{"compound": "Cs2 S3 Ti1", "space_group": "Cmcm", "method": "ML-HSEsol", "static dielectric constant ε0": 10.5}
{"compound": "Al2 As1 Sb1", "space_group": "I4̄2d", "method": "ML-r²SCAN and r²SCAN+rVV10", "static dielectric constant ε0": 11.2}
{"compound": "La1 O4 V1", "space_group": "I4₁/amd", "method": "ML-HSE06", "static dielectric constant ε0": 11.8}
{"compound": "C2 S4 Tl2", "space_group": "P2₁/c", "method": "ML-r²SCAN", "static dielectric constant ε0": 17.6}